{"compound": "amorphous Si28.5Na4.6Ge2.5O64.3", "method": "ML-r²SCAN", "remark": "a learned potential made the glass", "static dielectric constant": 4.63}
{"compound": "amorphous Te90Si10 oxide", "method": "ML-r²SCAN", "remark": "a learned potential made the glass", "static dielectric constant": 20.9}
{"compound": "amorphous Ga23.9Ge13.4O62.7", "method": "ML-r²SCAN", "remark": "a learned potential made the glass", "static dielectric constant": 10.0}
{"compound": "amorphous Ag78Ga15Si7 oxide", "method": "ML-r²SCAN", "remark": "a learned potential made the glass", "static dielectric constant": 15.4}
{"compound": "amorphous Si28.1Ca7.9O64", "method": "ML-r²SCAN", "remark": "a learned potential made the glass", "static dielectric constant": 5.77}
{"compound": "amorphous Ca15.9P15.5B5.5O63", "method": "ML-r²SCAN", "remark": "a learned potential made the glass", "static dielectric constant": 7.9}
{"compound": "amorphous germanium-tellurium-selenium (31 at.% Ge, 31 at.% Te and 38 at.% Se)", "method": "ML-r²SCAN", "remark": "a learned potential made the glass", "static dielectric constant": 14.2}
{"compound": "amorphous In58Sn20Ta12Ga10 oxide", "method": "ML-r²SCAN", "remark": "a learned potential made the glass", "static dielectric constant": 16.3}
{"compound": "amorphous Al41Ta40Ti19 oxide", "method": "ML-r²SCAN", "remark": "a learned potential made the glass", "static dielectric constant": 14.9}
{"compound": "amorphous Ge18.9Sn12.2Ga2.7O66.2", "method": "ML-r²SCAN", "remark": "a learned potential made the glass", "static dielectric constant": 9.9}
{"compound": "amorphous aluminum-silicon-arsenic (41 at.% Al, 42 at.% Si and 17 at.% As)", "method": "ML-r²SCAN", "remark": "a learned potential made the glass", "static dielectric constant": 14.0}
{"compound": "amorphous Zn16.9W11.3Ge7O64.8", "method": "ML-r²SCAN", "remark": "a learned potential made the glass", "static dielectric constant": 10.7}
{"compound": "amorphous In17.7Ga10.9Zn6.4Sn5.2O59.8", "method": "ML-r²SCAN", "remark": "a learned potential made the glass", "static dielectric constant": 14.6}
{"compound": "amorphous Al47Si34Zr19 oxynitride with 17% N", "method": "ML-r²SCAN", "remark": "a learned potential made the glass", "static dielectric constant": 9.8}
{"compound": "amorphous B20.5Lu9.4Si6.3Zn3.1O60.6", "method": "ML-r²SCAN", "remark": "a learned potential made the glass", "static dielectric constant": 7.13}
{"compound": "amorphous Si17.4B8.2Ge6.7Li4.8O62.9", "method": "ML-r²SCAN", "remark": "a learned potential made the glass", "static dielectric constant": 4.74}
{"compound": "amorphous Si24.3Ca20.7O26.4N28.6", "method": "ML-r²SCAN", "remark": "a learned potential made the glass", "static dielectric constant": 11.2}
{"compound": "amorphous Y31Ba5.2Hf4O59.8", "method": "ML-r²SCAN", "remark": "a learned potential made the glass", "static dielectric constant": 18.0}
{"compound": "amorphous germanium-tellurium-selenium (20 at.% Ge, 43 at.% Te and 37 at.% Se)", "method": "ML-r²SCAN", "remark": "a learned potential made the glass", "static dielectric constant": 15.8}
{"compound": "amorphous Zr42Cu39Mg19 oxide", "method": "ML-r²SCAN", "remark": "a learned potential made the glass", "static dielectric constant": 18.6}
{"compound": "amorphous Ti25.7Si7.7O66.7", "method": "ML-r²SCAN", "remark": "a learned potential made the glass", "static dielectric constant": 18.8}
{"compound": "amorphous Si22.9Ca10.9Al3.8O62.4", "method": "ML-r²SCAN", "remark": "a learned potential made the glass", "static dielectric constant": 6.84}
{"compound": "amorphous Si31Al1.7Sr1.4O65.9", "method": "ML-r²SCAN", "remark": "a learned potential made the glass", "static dielectric constant": 4.35}
{"compound": "amorphous BN:H (82 at.% B, 12 at.% N and 6 at.% H, ρ = 2.154 g/cm³)", "method": "ML-r²SCAN", "remark": "a learned potential made the glass", "static dielectric constant": 12.7}
{"compound": "amorphous Sn22.7Al12.8O64.5", "method": "ML-r²SCAN", "remark": "a learned potential made the glass", "static dielectric constant": 12.8}
{"compound": "amorphous iron-lanthanum-carbon (41 at.% Fe, 20 at.% La and 39 at.% C, ρ = 2.035 g/cm³)", "method": "ML-r²SCAN", "remark": "a learned potential made the glass", "static dielectric constant": 16.0}
{"compound": "amorphous Ba22.7Al21.8O55.5", "method": "ML-r²SCAN", "remark": "a learned potential made the glass", "static dielectric constant": 12.6}
{"compound": "amorphous Mg20.3Nb19Ca3.9O26.7N30.1", "method": "ML-r²SCAN", "remark": "a learned potential made the glass", "static dielectric constant": 20.2}
{"compound": "amorphous Ti30.7Zr2.7O66.7", "method": "ML-r²SCAN", "remark": "a learned potential made the glass", "static dielectric constant": 31.9}
{"compound": "amorphous Si77Y23 oxynitride with 57% N", "method": "ML-r²SCAN", "remark": "a learned potential made the glass", "static dielectric constant": 10.3}
{"compound": "amorphous Al21.4Si18.2O44.1N16.3", "method": "ML-r²SCAN", "remark": "a learned potential made the glass", "static dielectric constant": 7.5}
{"compound": "amorphous silicon-antimony-tellurium-sulfur (4 at.% Si, 66 at.% Sb, 15 at.% Te and 15 at.% S)", "method": "ML-r²SCAN", "remark": "a learned potential made the glass", "static dielectric constant": 39.0}